Formula & Symmetry & System & Theory & Remark & Result \\
\hline
TaMnSi$_{2}$ & Pnma & (010) facet & ML-r²SCAN & - & surface energy σ 2.04 J m-2 \\
Er5Ga3 on GaP(110) & - & - & ML-r²SCAN & - & γ$_{int}$ -1.10 J m-2 \\
Zn$_{3}$Ni$_{20}$P$_{6}$ & Fm$\bar{3}$m & (111) facet & ML-r²SCAN & - & surface energy σ 1.66 J m-2 \\
AlTlSnHF$_{7}$ & P$\bar{1}$ & - & ML-HSE & - & estimated band gap E$_{g}$ 5.48 eV \\
CuSi$_{2}$O$_{5}$ & Pnnm & - & ML-GGA-PBEsol & - & modulus of rigidity (G) 31.6 GPa \\
NaAc$_{3}$CdO$_{6}$ & R$\bar{3}$c & - & ML-r²SCAN & - & bulk modulus B$_{0}$ 106 GPa \\
Bi$_{4}$S$_{3}$Se$_{3}$ & Cm & at 300 K & ML-r²SCAN+rVV10 & - & lattice thermal conductivity κ$_{pure}$ of isotopically pure material 1.45 W m⁻¹ K⁻¹ \\
amorphous Co$_{0.66}$Fe$_{0.27}$B$_{0.07}$ alloy & - & - & ML-r²SCAN & a learned potential made the glass; the modulus is about 15% above a fully relaxed glass's & E 159 GPa \\
Ba2P2Se6 & P21/c & N on Se's site & ML-HSE & further charges may be stable & charge-state transition level (+1/0) referenced to the VBM 0.48 eV \\
YPO$_{4}$ & I4$_{1}$/amd & nitrogen substitutional on oxygen & ML-DD-RSH-CAM & further charges may be stable & charge-state transition level (0/-1) referenced to the VBM 4.40 eV \\
CsKSiS$_{3}$ & C2/m & - & ML-r²SCAN+rVV10 & - & hole mass 3.4 mₑ \\
PrNi2Sb2 & R-3m & - & ML-r²SCAN & - & ħω_p 4.09 eV \\
MgAl$_{2}$As$_{2}$Se & Imm2 & - & ML-r²SCAN and r²SCAN+rVV10 & - & ε(0) 9.1 \\
BiAlPO$_{6}$ & C2/m & - & ML-r²SCAN & - & ΔH$_{f}$ -2.18 eV per atom \\
Pt (001) coating on WB (110) & - & - & ML-r²SCAN+rVV10 & this method failed a lab check & work of separation (WoS) 4.44 J m-2 \\
InAs/In$_{0.375}$Al$_{0.5}$Ga$_{0.125}$P heterojunction, strained to In$_{0.125}$Ga$_{0.875}$As (001) & - & - & ML-HSE06 + SOC & this method failed a lab check & VBO (InAs − In$_{0.375}$Al$_{0.5}$Ga$_{0.125}$P) 0.95 eV \\
ThSn$_{2}$N & Cmcm & (130) facet & ML-RPBE & - & RPBE-calculated oxygen adsorption energy ΔE_O* -1.16 eV \\
Ti$_{7}$K$_{2}$ & P$\bar{3}$m1 & - & ML-r²SCAN & - & bulk modulus B$_{0}$ 29.4 GPa \\
a-Ge$_{0.16}$Si$_{0.05}$As$_{0.24}$Te$_{0.12}$Se$_{0.43}$ & - & - & ML-r²SCAN+D3 & a learned potential made the glass & ΔE$_{f}$ -0.08 eV per atom \\
Mg$_{2}$GaPN$_{4}$ & Pmn2$_{1}$ & carbon substitutional on nitrogen, in the growth that favours it most & ML-r²SCAN with HSE06 band edges & further charges may be stable & defect formation energy with E$_{F}$ halfway between the VBM and CBM 2.06 eV \\
Li$_{2}$HoZn$_{4}$Cd$_{3}$Ni & P312 & - & ML-r²SCAN & - & ΔH$_{f}$ -0.21 eV per atom \\
Ag$_{5}$PS$_{4}$Cl$_{2}$ & Amm2 & - & ML-HSE & - & high-frequency dielectric constant ε$_{∞}$ 5.20 \\
Fe2Ga2Au & P-3m1 & Ga and Au on each other's sites, charge: 0 & ML-r²SCAN & - & energy cost of swapping two nearby atoms 0.30 eV \\
R32 Ni$_{3}$S$_{2}$ (10$\bar{1}$1)/Pnma NiGe (001) stack & - & - & ML-r²SCAN+rVV10 & this method failed a lab check & work of interfacial separation 1.64 J m-2 \\